Ta5Cr5Si3Hg3 [Cmm2] / ML-r²SCAN / imaginary relative permittivity (2nk) at 633 nm: 26
tetragonal intermetallic BaPd2Cd2 [I4/mmm, no. 139] / ML-r²SCAN / imaginary relative permittivity (2nk) at 633 nm: 12
hexagonal TbYSb (terbium yttrium antimonide) [P63/mmc, no. 194] / ML-r²SCAN / imaginary relative permittivity (2nk) at 633 nm: 10
Al6CuPd2Au6 [Immm] / ML-r²SCAN / imaginary relative permittivity (2nk) at 633 nm: 15
tetragonal intermetallic V2In5 [P4/mbm, no. 127] / ML-r²SCAN / imaginary relative permittivity (2nk) at 633 nm: 28
tetragonal intermetallic La2Zn4In3Sn [P-4m2, no. 115] / ML-r²SCAN / imaginary relative permittivity (2nk) at 633 nm: 26
rhombohedral intermetallic V2CoMn [R-3m, no. 166] / ML-r²SCAN / imaginary relative permittivity (2nk) at 633 nm: 30
monoclinic intermetallic Ba3Ag4Cu2 [C2/m, no. 12] / ML-r²SCAN / imaginary relative permittivity (2nk) at 633 nm: 12
orthorhombic Ta5YSe2S3 [Fmmm, no. 69] / ML-r2SCAN+rVV10 / imaginary relative permittivity (2nk) at 633 nm: 15
orthorhombic intermetallic Ba2Au3Ga5 [Ibam, no. 72] / ML-r²SCAN / imaginary relative permittivity (2nk) at 633 nm: 17
orthorhombic intermetallic HfCuZn2 [Cmcm, no. 63] / ML-r²SCAN / imaginary relative permittivity (2nk) at 633 nm: 20
orthorhombic intermetallic CaLaSn10 [Pmmm, no. 47] / ML-r²SCAN / imaginary relative permittivity (2nk) at 633 nm: 27
rhombohedral intermetallic Ag3Zn4 [R-3m, no. 166] / ML-r²SCAN / imaginary relative permittivity (2nk) at 633 nm: 14
orthorhombic Fe2CaSiC [Imm2, no. 44] / ML-r²SCAN / imaginary relative permittivity (2nk) at 633 nm: 17
orthorhombic Sc4GaO (scandium gallium oxide) [Amm2, no. 38] / ML-r²SCAN / imaginary relative permittivity (2nk) at 633 nm: 17
orthorhombic O6Au5Te [Immm, no. 71] / ML-r²SCAN / imaginary relative permittivity (2nk) at 633 nm: 5